amorphous Al59B24P11Zn6 oxide / ML-r2SCAN+rVV10 (remark: a learned potential made the glass) / elastic modulus (E) 102 GPa
amorphous Hf35Sb32Se20Te13 / ML-r2SCAN+rVV10 (remark: a learned potential made the glass) / elastic modulus (E) 51.9 GPa